{"compound": "C10H8ClN3O2", "space_group": "P-1", "method": "ML-r2SCAN+rVV10 shifted to the HSE06 gap", "Abbe number": 13.6}
{"compound": "Ba₃Ce₂(CO₃)₅Br₂", "space_group": "C2/m, #12", "method": "ML-r2SCAN+U shifted to the HSE06 gap", "Abbe number": 68}
{"compound": "FrAgH2", "space_group": "Fd-3m", "method": "ML-r2SCAN shifted to the HSE06 gap", "Abbe number": 11.5}
{"compound": "Na3PuF7", "space_group": "Cm", "method": "ML-r2SCAN+U shifted to the HSE06 gap", "Abbe number": 66}
{"compound": "ZrTa₂O₇", "space_group": "Pnma, #62", "method": "ML-r2SCAN shifted to the HSE06 gap", "Abbe number": 29.4}
{"compound": "Rb2BaPb2F8", "space_group": "R-3m", "method": "ML-r2SCAN+rVV10 shifted to the HSE06 gap", "Abbe number": 40.7}
{"compound": "Cs₂H₆CaO₆Cl₂", "space_group": "P2₁/c, #14", "method": "ML-r2SCAN shifted to the HSE06 gap", "Abbe number": 58.8}
{"compound": "Rb₃Dy₂AcSe₆", "space_group": "C2/m, #12", "method": "ML-r2SCAN+rVV10 shifted to the HSE06 gap", "Abbe number": 12.0}
{"compound": "RbTlBrClF₂", "space_group": "C2/m, #12", "method": "ML-r2SCAN+rVV10 shifted to the HSE06 gap", "Abbe number": 15.9}
{"compound": "SrCdTe2H2", "space_group": "R-3m", "method": "ML-r2SCAN+rVV10 shifted to the HSE06 gap", "Abbe number": 8.9}
{"compound": "YAl₇N₈", "space_group": "P3m1, #156", "method": "ML-r2SCAN shifted to the HSE06 gap", "Abbe number": 33.5}
{"compound": "Ir₃F₁₀", "space_group": "P1̄, #2", "method": "ML-r2SCAN with independent particles and HSE06's gap", "Abbe number": 9.6}
{"compound": "Mg4CdTe5", "space_group": "P3m1", "method": "ML-r2SCAN shifted to the HSE06 gap", "Abbe number": 10.4}
{"compound": "K₂Ca₃F₈", "space_group": "C2/m, #12", "method": "ML-r2SCAN shifted to the HSE06 gap", "Abbe number": 100}
{"compound": "Mn2SnI6", "space_group": "P-31m", "method": "ML-r2SCAN+rVV10 shifted to the HSE06 gap", "Abbe number": 10.6}
{"compound": "BaCa2WN4", "space_group": "P2221", "method": "ML-r2SCAN shifted to the HSE06 gap", "Abbe number": 16.1}
{"compound": "Ca₂ZnUO₆", "space_group": "P2₁/c, #14", "method": "ML-r2SCAN shifted to the HSE06 gap", "Abbe number": 28.2}
{"compound": "Bi₁₄Mo₅O₃₆", "space_group": "C2, #5", "method": "ML-r2SCAN shifted to the HSE06 gap", "Abbe number": 18.8}
{"compound": "Y₆Ga₅B₅O₂₄", "space_group": "P4/n, #85", "method": "ML-r2SCAN shifted to the HSE06 gap", "Abbe number": 58.9}
{"compound": "SiPtO4", "space_group": "Pnna", "method": "ML-r2SCAN shifted to the HSE06 gap", "Abbe number": 14.2}
{"compound": "YCrPa₂O₈", "space_group": "Cmmm, #65", "method": "ML-r2SCAN shifted to the HSE06 gap", "Abbe number": 32.1}
{"compound": "Mg3Al3InN6", "space_group": "P21", "method": "ML-r2SCAN shifted to the HSE06 gap", "Abbe number": 23.9}
{"compound": "Si₁₀H₈ClN₃O₂", "space_group": "P2₁/c, #14", "method": "ML-r2SCAN+rVV10 shifted to the HSE06 gap", "Abbe number": 14.4}
{"compound": "Ac4La4H14O5", "space_group": "Pm", "method": "ML-r2SCAN+rVV10 shifted to the HSE06 gap", "Abbe number": 18.3}